Compound; Space group; System; Method; Remark; Result
Ti3Pt/c-BN (110) Schottky junction; -; -; ML-r2SCAN meta-GGA; -; specific interfacial energy 2.4 J m-2
Ba2Al4Sn2O11; P-1, #2; -; ML-r²SCAN, quasi-harmonic to first order; -; mean linear thermal expansion coefficient at room temperature from r2SCAN 6 10⁻⁶/K
Cu2Ga3Sb(TaO4)6; R3, #146; -; ML-r²SCAN+U; -; predicted VBM–CBM gap 1.5 eV
LaTa2O4; Fddd, #70; -; ML-r²SCAN+U; -; formation energy -2.9 eV/atom
TlScSe2; I4/mcm, #140; at T = 300 K; ML-r²SCAN+rVV10; -; lattice thermal conductivity κ_l in the absence of isotopic disorder 0.9 W/m·K
a-Si0.84B0.11Sr0.05O0.48N0.94; -; -; ML-r2SCAN meta-GGA; a learned potential made the glass; DC dielectric constant 7.3
Ca8Cu3Ge2Ir3; Pnma, #62; -; ML-r2SCAN meta-GGA; -; formation energy -0.4 eV/atom
a-Te60As29Ge11; -; -; an ML model of a learned potential; -; mass per unit volume 5.3 g cm⁻³
Cs9In4Bi2Cl27; P-3m1, #164; bismuth–cesium anti-site defect pair, charge: 0; ML-r²SCAN+rVV10; -; formation energy of a pair of neighbouring anti-site defects 2.2 eV
LaCo4Ga6; P3m1; -; ML-r2SCAN meta-GGA; -; shear elastic modulus 52 GPa
monolayer Sb2Te3 on Cd(10-10); -; -; ML-r²SCAN+rVV10; -; unrelaxed interfacial cleavage energy 0.5 J m-2
WN (10-12) [P-6m2]/MoTe2 (0001) [P63/mmc]; -; -; ML-r²SCAN+rVV10 with HSE06 band edges; this method failed a lab check; Φ_Bn 0.4 eV